Estimated by a model fitted to DFT

* polar orthorhombic HfO2, one Nb atom in place of a host Hf atom adjacent to an extra K atom between lattice sites: ML-HSE06 (remark: shallow levels aren't counted) ε(0/-1) − E_V 5.3 eV
* wurtzite AlN, complex of Te substituting for N and a N interstitial: ML-predicted HSE06 binding energy (Fermi level at the conduction band's bottom) 2.16 eV